# Properties predicted by machine learning for real and hypothetical materials

When the (010) surface of POCl3 (space group Pnma) is calculated with ML-r2SCAN+rVV10, the surface energy per unit area is 0.10 J m⁻².
When the ZnGa12Al7 (11-20) surface (space group R-3, no. 148) is calculated with ML-r2SCAN, the surface energy per unit area is 0.63 J m⁻².